Estimates, from a fitted model

It is well established that the ML-estimated c lattice parameter of K4S2Cl10O (I4/mmm, #139) is 14.6 Å.